| Formula | Functional | Electron barrier height [eV] |
|---|---|---|
| Cd (0001)/BeO (11−20) interface | ML-r2SCAN+rVV10 with HSE06 band edges | 4.54 |
| Sb (0001)/B₂O₃ (01−11) interface | ML-r2SCAN+rVV10 with HSE06 band edges | 3.17 |
| Pt₃Sn (111)/SrO (001) interface | ML-r2SCAN+rVV10 with HSE06 band edges | 2.58 |
| CuPd (110)/Y₂Si₂O₇ (111) interface | ML-r2SCAN+rVV10 with HSE06 band edges | 2.90 |
| W(110) on LiGaO2(010) (β-NaFeO2 structure) | ML-r2SCAN+rVV10 with HSE06 band edges | 1.05 |
| Rh (001)/Al₂SiO₅ (101) interface | ML-r2SCAN+rVV10 with HSE06 band edges | 3.24 |
| W(110) on NaCl(001) (rock salt structure) | ML-r2SCAN+rVV10 with HSE06 band edges | 2.62 |
| Cr (110)/LiF (110) interface | ML-r2SCAN+rVV10 with HSE06 band edges | 5.23 |
| Zr (0001)/LaInO₃ (001) interface | ML-r2SCAN+rVV10 with HSE06 band edges | 0.68 |
| Ta (110)/Mg-terminated KMgF₃ (001) interface | ML-r2SCAN+rVV10 with HSE06 band edges | 3.54 |
| Al₃Sc (111)/corundum-structured Al₂O₃ (0001) interface | ML-r2SCAN+rVV10 with HSE06 band edges | 4.61 |
| V (110)/AlF₃ (01−12) interface | ML-r2SCAN+rVV10 with HSE06 band edges | 3.09 |
| Ni (001)/MgAl₂O₄ (001) interface | ML-r2SCAN+rVV10 with HSE06 band edges | 3.18 |
| Cu₃Au (111)/Sc₂Si₂O₇ (111) interface | ML-r2SCAN+rVV10 with HSE06 band edges | 2.34 |
| Ag (111)/Ca-terminated CaZrO₃ (010) interface | ML-r2SCAN+rVV10 with HSE06 band edges | 2.54 |
| Nb(110) on Li2SiO3(100) (lithium metasilicate structure) | ML-r2SCAN+rVV10 with HSE06 band edges | 2.08 |
| CuZn (110)/Ca-terminated CaTiO₃ (010) interface | ML-r2SCAN+rVV10 with HSE06 band edges | 1.09 |
| Cu₃Au (111)/YAlO₃ (100) interface | ML-r2SCAN+rVV10 with HSE06 band edges | 3.48 |
| Zr (0001)/YAlO₃ (100) interface | ML-r2SCAN+rVV10 with HSE06 band edges | 2.47 |
| Pd (111)/ThO₂ (111) interface | ML-r2SCAN+rVV10 with HSE06 band edges | 3.15 |
| Cu (001)/Bi₂O₃ (010) interface | ML-r2SCAN+rVV10 with HSE06 band edges | 1.19 |
| Sr (111)/CaTiO₃ (001) interface | ML-r2SCAN+rVV10 with HSE06 band edges | -0.01 |
| CuZn (110)/Mg₂SiO₄ (100) interface | ML-r2SCAN+rVV10 with HSE06 band edges | 3.43 |
| CuAu (101)/BaWO₄ (101) interface | ML-r2SCAN+rVV10 with HSE06 band edges | 3.13 |
| Zr(0001) on PbWO4(001) (scheelite structure) | ML-r2SCAN+rVV10 with HSE06 band edges | 1.13 |
| Pt(111) on Y2O3(110) (bixbyite structure) | ML-r2SCAN+rVV10 with HSE06 band edges | 3.10 |
| Pb(111) on TiO2(110) (rutile structure) | ML-r2SCAN+rVV10 with HSE06 band edges | 0.52 |
| Sc (0001)/LiF (001) interface | ML-r2SCAN+rVV10 with HSE06 band edges | 4.19 |
| Pb(001) on LaPO4(010) (monazite structure) | ML-r2SCAN+rVV10 with HSE06 band edges | 3.39 |
| V (110)/YF₃ (001) interface | ML-r2SCAN+rVV10 with HSE06 band edges | 3.39 |
| Ce (001)/InTaO₄ (−111) interface | ML-r2SCAN+rVV10 with HSE06 band edges | 1.13 |
| Os (0001)/LaAlO₃ (10−14) interface | ML-r2SCAN+rVV10 with HSE06 band edges | 1.89 |